ML estimates (not simulated directly).

When AlIrSY₂ (Imm2, no. 44) is calculated with ML-r²SCAN, the lowest plasmon is 16 eV.

When the (011) face of MgO₆SrTaY (Pc, no. 7) (from the bulk band edges) is calculated with ML-r²SCAN, the electron affinity is 1.4 eV.

When Fe₁₂O₁₉Ra (P4̄2m, no. 111) is calculated with ML-r2SCAN+U, the hole mass (in the ab plane) is 2.2 m_e.

When Al₆Au₃Cl₃S₈V₅ (R3̄m, no. 166) is calculated with ML-r²SCAN, the Young's modulus is 67 GPa.